ML-r2SCAN+rVV10 with HSE06 band edges gives a TmMg (110)/MgGeAs2 (001) Schottky contact (remark: this method failed a lab check; 4f levels left out) a Schottky barrier height for electrons of 0.70 eV. ML-DFT-r2SCAN gives RbHfPSe (R3m) a bulk elastic modulus of 56 GPa.